# ML estimates for possibly hypothetical materials

When Cu2MoO5 (copper molybdenum oxide) in C2/m, No. 12 (temperature: 300) is calculated with ML-r²SCAN, the isotope-pure κph at T = 300 K, averaged over directions (BTE, r2SCAN) is 1.42 W/m·K.
When ThMoO5 (thorium molybdenum oxide) in Pcca, No. 54 (T = 300 K) is calculated with ML-r2SCAN+U, the lattice thermal conductivity without isotope scattering is 2.09 W/m·K.
We ran ML-r2SCAN+rVV10 on spinel HgAl2Se4 (temperature: 300) and found that its isotope-pure κph at T = 300 K, averaged over directions (BTE, r2SCAN) is 2.13 W/m·K.
We ran ML-r2SCAN+rVV10 on CuGeAsSe in Pca21, No. 29 (temperature: 300) and found that its isotope-pure κph at T = 300 K, averaged over directions (BTE, r2SCAN) is 7.7 W/m·K.
When Sr2WO5 (strontium tungsten oxide) in Pnma, No. 62 (T = 300 K) is calculated with ML-r²SCAN, the lattice thermal conductivity without isotope scattering is 2.54 W/m·K.
When Rb2Pb2Mo2O7 (rubidium lead molybdenum oxide) in P-1, No. 2 is calculated with ML-r²SCAN, the isotope-pure κph at T = 300 K, averaged over directions (BTE, r2SCAN) is 1.32 W/m·K.
When LiCaGaF6 in P-31c (at 300 K) is calculated with ML-r²SCAN, the lattice thermal conductivity without isotope scattering is 3.9 W/m·K.
We ran ML-r2SCAN+rVV10 on ZnI2 in Ibam (at 300 K) and found that its lattice thermal conductivity without isotope scattering is 0.77 W/m·K.
We ran ML-r²SCAN on BaSr2Al2P4 (barium strontium aluminum phosphide) in C2/m, No. 12 (T = 300 K) and found that its lattice thermal conductivity without isotope scattering is 3.06 W/m·K.
We ran ML-r²SCAN on CaSnO3 in P21/m and found that its isotope-pure κph at T = 300 K, averaged over directions (BTE, r2SCAN) is 10.3 W/m·K.
We ran ML-r2SCAN+U on SnTc2O5 (tin technetium oxide) in P-3, No. 147 (T = 300 K) and found that its lattice thermal conductivity without isotope scattering is 6.3 W/m·K.
When Rb2MnSnGeSe4 in Ibam, No. 72 (T = 300 K) is calculated with ML-r2SCAN+rVV10, the lattice thermal conductivity without isotope scattering is 0.66 W/m·K.